Estimated by a model fitted to DFT

Within estimated r²SCAN+rVV10, Li(110) [Im-3m]/BiVO₄(010) [C2/c] (remark: this method failed a lab check: work of separation) is found to have a work per unit area to separate the interface into two free surfaces of 2.07 J/m².
PdGa(111) [P2₁3]/RhSi(111) [P2₁3] was studied in estimated r²SCAN+rVV10, where its work per unit area to separate the interface into two free surfaces equals 3.87 J/m².
Ag(100) [Fm-3m]/LiI(110) [Fm-3m] was studied in estimated r²SCAN+rVV10 (remark: this method failed a lab check: work of separation), where its work per unit area to separate the interface into two free surfaces equals 0.52 J/m².
Cmcm Pd3S(110) on Pm-3m CsPbCl3(110) was studied in estimated r²SCAN+rVV10 (remark: this method failed a lab check: work of separation), where its work per unit area to separate the interface into two free surfaces equals 0.62 J/m².